Machine-learning estimates, not calculations

h-BN, Ti at a site normally held by B directly beside a single Cr interstitial
functional: estimated HSE06
binding energy (positive if they attract) (Ti_B(+1) + Cr_i(+1) → Ti_B–Cr_i(+2)): 0.13 eV

α-quartz SiO2, complex of Al at a Si site and a Re_Si substitution
functional: ML-estimated HSE06
neutral complex dissociation energy: 4.09 eV

4H-SiC, complex of a phosphorus atom occupying a silicon site and interstitial chlorine
functional: estimated HSE06
binding energy (positive if they attract) (P_Si(+1) + Cl_i(+1) → P_Si–Cl_i(+2)): -0.32 eV

wurtzite AlN, nearest-neighbour configuration of N occupying one Al site and Mn occupying one Al site
functional: ML-estimated HSE06
pair binding energy (Mn_Al(0) + N_Al(+1) → Mn_Al–N_Al(+1)): 0.88 eV

monoclinic ZrO2, B substituting for Zr paired with Fe on the Zr site
functional: ML-HSE06
energy released by the reaction B_Zr(+1) + Fe_Zr(+1) → B_Zr–Fe_Zr(+2): 0.43 eV

monoclinic HfO2, nearest-neighbor pair of the hafnium vacancy and substitutional yttrium on the hafnium sublattice
functional: ML-predicted HSE06
binding energy (positive if they attract) (Fermi level at the host's own trapped hole's level): 0.16 eV

zinc-blende GaAs (F-43m), complex of Zn on the Ga site and an O interstitial
functional: ML-predicted HSE06
binding energy, neutral complex from neutral partners: 0.03 eV

wurtzite GaN (P63mc), N_i interstitial beside a Sn atom occupying a Ga site
functional: ML-estimated HSE06
binding energy for Sn_Ga(+1) + N_i(+1) → Sn_Ga–N_i(+2): -0.98 eV

α-Al2O3 (R-3c), Cu on Al's site next to O on Al's site
functional: ML-HSE06
binding energy, neutral complex from neutral partners: 2.93 eV

β-gallium sesquioxide, pair made of a boron-for-gallium substitution and vanadium in an interstitial position
functional: ML-HSE06
E_bind (positive if bound) for B_Ga^0 + vanadium_i^2+ -> (B_Ga-vanadium_i)^2+: 0.87 eV

rhombohedral LaAlO3, Ca on La's site next to Ga on La's site
functional: estimated HSE06
association energy for Ca_La(0) + Ga_La(+1) → Ca_La–Ga_La(+1): 0.41 eV

beta-Si3N4, nearest-neighbor pair of Zn substituting for Si and P on the Si site
functional: ML-estimated HSE06
stabilization energy of the pair in P_Si(+1) + Zn_Si(0) → P_Si–Zn_Si(+1): 0.44 eV

diamond cubic silicon (Fd-3m, #227), complex formed by a Ni interstitial and a vanadium interstitial
functional: ML-predicted HSE06
complex binding energy for Ni_i^× + vanadium_i^× ⇌ (Ni_i-vanadium_i)^× (> 0 is attractive): 0.42 eV

wurtzite ZnO, Cu_Zn substitutional defect paired with the I-on-O substitution at nearest-neighbour distance
functional: ML-estimated HSE06
Fermi-level-dependent binding energy at the conduction band's bottom: 0.96 eV

SiGe, ordered as zinc blende (the real alloy is random), Ag_Si-B_Ge complex
functional: estimated HSE06
binding energy of the 0 complex: 0.57 eV

hexagonal La2O3 (P-3m1), one Ca atom in place of a host La atom immediately neighbouring P on the O sublattice
functional: ML-estimated HSE06
binding energy (positive if they attract) (Ca_La(-1) + P_O(0) → Ca_La–P_O(-1)): 0.33 eV